1. a-HfO₂ with a MoY metal gate: ML-r2SCAN (remark: a learned potential made the glass; this method failed a lab check) effective workfunction Φ_eff 3.29 eV
2. a-ZrO₂ with a crystalline Re₃Ti metal gate, with 7 interfacial O atoms per nm²: ML-r2SCAN (remark: a learned potential made the glass; this method failed a lab check) effective workfunction Φ_eff 4.33 eV
3. a-HfO₂ with a PdMo metal gate: ML-r2SCAN (remark: a learned potential made the glass; this method failed a lab check) effective workfunction Φ_eff 4.30 eV
4. a-HfO₂ with a crystalline Nb₃ZrN₄ metal gate, with 2 interfacial O atoms per nm²: ML-r2SCAN (remark: a learned potential made the glass; this method failed a lab check) effective workfunction Φ_eff 4.33 eV
5. a-SiO₂ with a Pb₃Sc metal gate: ML-r2SCAN (remark: a learned potential made the glass; this method failed a lab check) effective workfunction Φ_eff 3.91 eV
6. PbBa on amorphous Al2O3: ML-r2SCAN (remark: a learned potential made the glass; this method failed a lab check) effective workfunction Φ_eff 3.29 eV
7. a-HfO₂ with a crystalline HfN metal gate: ML-r2SCAN (remark: a learned potential made the glass; this method failed a lab check) effective workfunction Φ_eff 3.55 eV
8. a-HfO₂ with a LuMo metal gate, with 7 interfacial O atoms per nm²: ML-r2SCAN (remark: a learned potential made the glass; this method failed a lab check) effective workfunction Φ_eff 3.39 eV
9. a-SiO₂ with a Zr₃Cu metal gate: ML-r2SCAN (remark: a learned potential made the glass; this method failed a lab check) effective workfunction Φ_eff 3.72 eV
10. a-SiO₂ with a ZrRu metal gate: ML-r2SCAN (remark: a learned potential made the glass; this method failed a lab check) effective workfunction Φ_eff 3.69 eV
11. crystalline BaZr on amorphous Al2O3: ML-r2SCAN (remark: a learned potential made the glass; this method failed a lab check) effective workfunction Φ_eff 3.18 eV
12. OsZr on amorphous SiO2: ML-r2SCAN (remark: a learned potential made the glass; this method failed a lab check) effective workfunction Φ_eff 3.59 eV